Values estimated by a neural network for known or invented materials (not calculations).

ML-r²SCAN+U gives the (101) surface of TiTl2CrSn2F10 (P21/c) (from the bulk band edges) an ionisation energy of 4.4 eV.

an ML model of a dielectric-dependent hybrid + SOC gives a PbHfxTi1−xO3 (x = 0.5)/BaxSr1−xHfO3 (x = 0.5) heterostructure, pseudomorphic on PbHf0.5Ti0.5O3(001) (remark: this method failed a lab check) an Ev(PbHf0.5Ti0.5O3) - Ev(Ba0.5Sr0.5HfO3) of 1.3 eV.

ML-HSE06 gives a Mg antisite on the S site in MgBeS2 (#33) (remark: further charges may be stable) a (0/1-) CTL above the VBM of 4.1 eV.

ML-r2SCAN gives melt-quenched amorphous Si-Al-La-O-N (cation ratio Si:Al:La = 63:28:9, N/(N+O) = 0.29) (remark: a learned potential made the glass) a formation energy E_f of -2.4 eV per atom.

ML-r²SCAN with HSE06 band edges gives O incorporated on the As sublattice in Ga26BiAs27 (#216) (remark: further charges may be stable) a (0/1-) CTL above the VBM of 0.6 eV.

ML-r2SCAN gives TiRhGa6 (#187) a free-carrier plasma frequency of 4.0 eV.

ML-r²SCAN with HSE06's shift predicts that amorphous Ca78Ni22 oxide (remark: a learned potential made the glass; this method failed a lab check) has a predicted Eg (Tauc) of 3.9 eV.

ML-r2SCAN gives Ca3Sm2B10 (Cm) (remark: without LO-TO splitting) a highest optical phonon frequency at Γ of 1083 cm^-1.

ML-r²SCAN+rVV10 gives monolayer WSSe (Se side down) on NbN(100) an unrelaxed W_sep of 0.8 J/m2.

ML-r²SCAN+rVV10 predicts that the dilute limit of Sb doping in V (#194) has a solution enthalpy referenced to the pure solute element of -0.8 eV.

ML-r²SCAN+rVV10 with HSE06 band edges predicts that Pd (001) in contact with SiC (110) (zinc blende structure) has an electron injection barrier of 0.9 eV.

ML-r2SCAN gives OsRh15As8(101) surface (#111) an adsorption energy E_ads of O at the r2SCAN level of 0.2 eV.

ML-r²SCAN+rVV10 with HSE06 band edges gives a TaSi2 (10-10) [P6_422]/BeTe (100) [F-43m] stack, fit 2 (remark: this method failed a lab check) an electron injection barrier of 1.7 eV.

ML-r2SCAN gives Co3Nb on amorphous Al2O3 (remark: a learned potential made the glass; this method failed a lab check) an effective work function (EWF) of 4.2 eV.

ML-r²SCAN with HSE06 band edges gives Cl incorporated on the O sublattice in Ca2(C2O4)F2·2H2O (#12) (remark: further charges may be stable) a (1+/0) CTL above the VBM of 3.3 eV.

an ML model of a learned potential predicts that amorphous La44Si31Al25 oxynitride with 20% N has a mass density (ρ) of 4.6 g cm⁻³.